Estimates, from a fitted model

compound | ML-estimated Debye temperature [K]
molybdenum germanide (Mo3Ge7): 506
WNiBi: 223
NaAl0.985Ga0.015Ge: 277
intermetallic YIrGa3: 276
Al0.97In0.03BMo: 657
Pr4Si4CrTe2: 262
intermetallic La26Ru8In9: 167
zirconium platinum carbide (Zr2PtC): 355
lithium molybdenum oxide (Li2Mo6O15): 462
K3RbTeH2S6: 186
Ba3Be2Si2Ni6As10: 304
Mg(AsS2)2: 250
intermetallic MgAlAu: 274
Tb2Sc2S3O15: 466
Bi2Ca2O4Se2Y: 250
TiPRu2: 443